ML-DFT (r2SCAN) gives Mg2Ir3As (magnesium iridium arsenide) (#166) a lowest plasma frequency of 2.78 eV. ML-hybrid DFT (HSE06) gives B6CrO12 (#168) a density of 2.48 g/cm³. ML-DFT (r2SCAN) gives Mg2Zn6In3Ga9Bi4 (C2/m) a sunlight absorbed by an opaque piece of 21.1 %. ML-r2SCAN+U gives CaCoMo2O8 (calcium cobalt molybdenum oxide) (#164) a hole density of states mass of 6.4 m_e. ML-DFT (r2SCAN) predicts that Mn3MoN4 (manganese molybdenum nitride) (#121) has a largest harvesting figure of 2.77 GPa. ML-DFT (r2SCAN) gives Li3AlMo2O6(AsO4)2 (#2) (T/K = 300) a median free path (heat carriers) of 6.1 nm. ML-DFT (r2SCAN) predicts that PuMnAg2F8 (plutonium manganese silver fluoride) (#14) has a resistivity times mean free path along best axis of 128 ×10⁻¹⁶ Ω m². ML-DFT (r2SCAN) predicts that BaMg2Si2O7 (C2/c) has a vibrational free energy (1000 K) of -178 meV/atom. ML-DFT (r2SCAN) gives Y7PdS5 (yttrium palladium sulfide) (#63) a density of 5.03 g/cm³. ML-hybrid DFT (HSE06) gives Hf3SnS8 (hafnium tin sulfide) (#164) a predicted least direct gap with spin-orbit coupling of 1.48 eV. ML-DFT (r2SCAN) gives intermetallic NiPd3Cu4 (#123) a least unscreened plasma energy over polarisations of 4.81 eV. ML-hybrid DFT (HSE06) predicts that LiSbF6 (#148) has a predicted least direct gap of 7.89 eV.